Approximate values: calculated results with some random noise added.

We consider a defect pair of an oxygen-site vacancy and fluorine replacing oxygen in zircon-type HfSiO4, for which the approximate HSE06 E_bind (p-type limit, EF = Ev, energy released on pairing) is 0.5 eV.
Within the approximate HSE06 approximation, the E_bind (p-type limit, EF = Ev, energy released on pairing) for a defect pair of yttrium replacing aluminum and sulfur replacing nitrogen in 2H-AlN takes the value -0.8 eV.
For a system consisting of a defect pair of vanadium replacing silicon and sulfur replacing carbon in 4H-SiC, the approximate HSE06 E_bind (EF = Ev + Eg/2, energy released on pairing) is about 1.3 eV.
For a system consisting of a defect pair of hafnium replacing aluminum and hafnium replacing aluminum in α-Al2O3, the approximate r2SCAN E_bind ((Hf_{Al}-Hf_{Al})¹⁺ from Hf_{Al}⁰ + Hf_{Al}¹⁺, energy released on pairing) is 1.55 eV.
The approximate PBE0 result for the E_bind ((N_{O}-Sr_{La})⁴⁺ from N_{O}⁵⁺ + Sr_{La}¹⁻, energy released on pairing) of a defect pair of strontium replacing lanthanum and nitrogen replacing oxygen in hexagonal La2O3 (remark: the host may rearrange around N_O–Sr_La(+4); N_O–Sr_La(+4) may not be converged; the host may rearrange around N_O(+5); N_O(+5) may not be converged) is about 1.3 eV.
Approximate HSE06 | a defect pair of silicon on the nitrogen site and oxygen replacing nitrogen in β-Si3N4 (P63/m) (remark: some electrons of O_N–Si_N(-4) may be the host's own; O_N–Si_N(-4) may not be converged; the host may rearrange around O_N(-3); some electrons of O_N(-3) may be the host's own) | E_bind (n-type limit, EF = Ec, energy released on pairing) | about -0.1 eV
Our approximate HSE06 estimate of the E_bind (n-type limit, EF = Ec, energy released on pairing) for a defect pair of oxygen in an interstitial position and chlorine replacing carbon in 4H-SiC is about 1.6 eV.
Turning to a defect pair of hydrogen in an interstitial position and hydrogen in an interstitial position in zincblende Si0.5Ge0.5 (ordered alloy structure), the approximate r2SCAN E_bind ((H_{i}-H_{i})⁰ from H_{i}¹⁻ + H_{i}¹⁺, energy released on pairing) amounts to about 2.06 eV.
Property: E_bind ((Al_{Hf}-H_{i})¹⁺ from Al_{Hf}⁰ + H_{i}¹⁺, energy released on pairing); system: a defect pair of hydrogen in an interstitial position and aluminum replacing hafnium in ordered Hf0.5Zr0.5O2 (Pc, ordered alloy structure); approximate r2SCAN value: about 0.20 eV.
Question: For a defect pair of silicon replacing arsenic and gallium on the arsenic site in ZB GaAs, what is the E_bind ((Ga_{As}-Si_{As})³⁻ from Ga_{As}²⁻ + Si_{As}¹⁻, energy released on pairing) in approximate HSE06? Answer: -0.47 eV.
